Surrogate-model predictions

TiN(100) [Fm-3m] covered by Pd<sub>3</sub>S(001) [Cmcm] was studied in ML-estimated r2SCAN+rVV10, where its ideal work of separation (W<sub>sep</sub>) equals 1.82 J/m^2.

Ag<sub>2</sub>BaGeS<sub>4</sub>(110) [I-42m] covered by Cu<sub>2</sub>GeTe<sub>3</sub>(010) [Imm2] was studied in ML-estimated r2SCAN+rVV10 (remark: this method failed a lab check: work of separation), where its ideal work of separation (W<sub>sep</sub>) equals 0.61 J/m^2.